The numbers that follow are not calculations or measurements: all are machine-learned estimates of what the specified method would give. Some random noise has been added.

Note on a defect pair in germanium with the Zn_i defect next to interstitial H (remark: all defects neutral): defect-pair binding energy with surrogate HSE06 is 1.3 eV.
The surrogate HSE06 prediction for the interstitial trapping energy of the defect in Ge made by adding one Co atom in an interstitial position to a monovacancy with one Al substituted in its first shell (remark: all defects neutral) is 3.43 eV.
The surrogate HSE06 number for the pair binding strength (energy by which the neutral pair lies below its separate neutral constituents) of Li occupying one Si site immediately neighbouring interstitial Nb in SiGe is about 2.74 eV.
Method: surrogate HSE06; property: cluster binding energy (isolated neutral vacancy and dopants minus the neutral cluster); structure: a vacancy whose nearest neighbours include four Be in germanium; value: 2.9 eV.
Estimated complex binding energy (sum of the two neutral formation energies minus that of the neutral pair) for a complex of Cd at a site normally held by Si and substitutional Pt on the Si site at nearest-neighbour separation in Si (Fd-3m) (surrogate HSE06): 0.4 eV.
The surrogate HSE06 value of the complex binding energy (sum of the two neutral formation energies minus that of the neutral pair) for a defect pair in SiGe, ordered as zinc blende (the real alloy is random) with Ag substituting for Ge next to B on the Ge sublattice is 0.3 eV.
Based on surrogate HSE06, the pair dissociation energy (energy needed to split the neutral pair into isolated neutral defects) for Al at an interstitial site and O at an interstitial site side by side in Ge (Fd-3m) is estimated at 1.4 eV.
Note on an extra Fe atom between lattice sites held at a vacant site bordered by two Ga in substitutional positions in germanium: incremental binding energy (separate cluster and interstitial minus the combined complex, all neutral) with surrogate HSE06 is 3.00 eV.
The predicted neutral-pair binding energy (positive when the pair is more stable than its separate neutral parts) for the 1NN complex of the N_Ge substitutional defect with Zr on the Ge sublattice in Ge (Fd-3m), using surrogate HSE06, is about 2.6 eV.
